Mn<sub>2</sub>Au(001)/AlP(110) by ML-r2SCAN+rVV10 with HSE06 band edges (remark: this method failed a lab check) => φ<sub>Bn</sub> 0.7 eV
Ca<sub>2</sub>ZnRhO<sub>6</sub> in No. 176 by ML-r2SCAN (remark: without LO-TO splitting) => ω<sub>max</sub>(Γ) 708 cm^-1
amorphous GeO<sub>1.71</sub>N<sub>0.19</sub> deposited on MoSe<sub>2</sub> monolayer by ML-r2SCAN with hybrid band edges (remark: a learned potential made the glass; this method failed a lab check) => barrier height for electrons going from the semiconductor to the insulator 0.1 eV
SrAgSb in No. 194, Ag monovacancy (VAg) by ML-HSE06 (remark: further charges may be stable) => acceptor ionization energy (0/−) 0.0 eV
ZnNi2H4O in P3m1 by ML-r2SCAN+rVV10 => bulk elastic modulus 75 GPa
amorphous Si31Ge10S59 by ML-r2SCAN+D3 (remark: a learned potential made the glass) => predicted energy gap excluding band tails 2.5 eV
SrS in P-62m, neutral Sr vacancy, Sr-rich by ML-r2SCAN => defect formation enthalpy ΔH<sub>f</sub> 7.1 eV
Zr<sub>14</sub>Sc<sub>3</sub>Te<sub>12</sub> in No. 225 by ML-vdW-DF-cx => predicted band gap E<sub>g</sub> 0.0 eV